Surrogate-model predictions

Within ML-estimated HSE06 hybrid DFT, the Cu-C pair (Cu_Zn–C_O) in wurtzite zinc oxide (space group P63mc, no. 186) is found to have a binding energy (positive if they attract) (C_O(+1) + Cu_Zn(0) → C_O–Cu_Zn(+1)) of 1.18 eV. The N-vacancy pair (N_i–Vac_Si) in diamond cubic silicon was studied in estimated HSE06 hybrid DFT, where its binding energy (positive if they attract) (v_Si(-1) + N_i(0) → v_Si–N_i(-1)) equals 2.76 eV. Within ML-predicted HSE06 hybrid DFT, Nb on La's site next to interstitial F in rhombohedral LaAlO3 (space group R-3c) (remark: shallow levels aren't counted) is found to have a transition level above valence band (+2/+1) of 0.55 eV. Within ML-estimated HSE06 hybrid DFT, the K-Cu pair (K_i–Cu_Si) in quartz (silica) (space group P3221, no. 154) (remark: shallow levels aren't counted) is found to have a transition level above valence band (0/-1) of 2.57 eV.